Note: every value here is a machine-learned estimate of the named method's result; none was calculated or measured. Some random noise has been added.

Evaluating the binding energy (cost of moving the two defects far apart, all species neutral) for the C-on-N substitution directly beside an extra Li atom between lattice sites in wurtzite AlN with ML-predicted HSE06 gives about 4.1 eV.
If ML-predicted HSE06 is used for a pair of adjacent defects in HfZrO4 (Pc) comprising Ga at a site normally held by Hf and the Au_i defect (remark: all defects neutral), the resulting pair binding energy is about 2.6 eV.
The ML-predicted HSE06 functional places the defect binding energy (pair and separate parts all uncharged, positive means bound) for Fe substituting for W and an extra C atom between lattice sites in adjacent positions in the bulk 2H-WSe2 lattice at 1.57 eV.
The short answer is that the ML-predicted HSE06 defect-pair binding energy for substitutional C on the Si site paired with the Se_O substitutional defect at nearest-neighbour distance in SiO2 (P3221) (remark: all defects neutral) is about 1.68 eV.
The defect-defect binding energy for the Si-on-Mo substitution and As at a site normally held by S on neighbouring sites in monolayer MoS2 (remark: all defects neutral), according to ML-predicted HSE06, is 0.9 eV.
Within the ML-predicted HSE06 approximation, the binding energy (energy released when two neutral defects form a neutral pair) for one F atom in place of a host O atom in the first coordination shell of the Ta interstitial in bixbyite Y2O3 takes the value about -0.6 eV.
Estimated neutral-pair binding energy for a complex of Fe at a site normally held by Al and Ag on the Al sublattice at nearest-neighbour separation in AlAs (F-43m) (ML-predicted HSE06): 0.5 eV.
In ML-predicted HSE06, the neutral-pair binding energy (positive when the pair is more stable than its separate neutral parts) associated with the Bi_O substitutional defect and a single W interstitial in adjacent positions in the rutile TiO2 lattice is 1.2 eV.
What does ML-predicted HSE06 give for the pairing energy (isolated neutral defects minus neutral pair, positive if bound) of the nearest-neighbour configuration of one Nb atom in an interstitial position and one Sb atom in place of a host O atom in fluorite CeO2? 1.2 eV.
ML-predicted HSE06 puts the binding energy (drop in energy from two distant neutral defects to one neutral pair) for the product of the vanadium interstitial falling into a vacancy left by a missing As atom in zinc-blende GaAs at about 2.5 eV.
We report the ML-predicted HSE06 pair stabilization energy (energy saved by combining two neutral defects into a neutral complex) for one Cu atom in an interstitial position next to the Se-on-N substitution in cubic BN as 0.62 eV.
Note that the ML-predicted HSE06 pair binding energy (energy of the isolated neutral defects minus that of the neutral pair) for zinc-blende ZnTe with Li at an interstitial site sitting right next to an extra H atom between lattice sites is about 1.11 eV.
For the nearest-neighbour pair of N substituting for O and Pd on the Y sublattice in Y2O3 (Ia-3) (remark: all defects neutral), we find the ML-predicted HSE06 binding energy to be about 1.6 eV.
If ML-predicted HSE06 is used for interstitial Pd as a nearest neighbour of Nb substituting for In in InP (F-43m), the resulting pair dissociation energy (energy needed to split the neutral pair into isolated neutral defects) is 1.3 eV.
Going by ML-predicted HSE06, the neutral binding energy (referenced to the two isolated neutral defects, positive if pairing is favoured) for rock-salt MgO containing Ti occupying one Mg site and Be occupying one Mg site as nearest neighbours should be 1.8 eV.
